Machine-learning estimates, not calculations

compound  theory  work of separation W_sep [J/m²]
Pm-3m TlCl(100)/Pm-3m SrTiO₃(100) interface  estimated r2SCAN+rVV10  0.6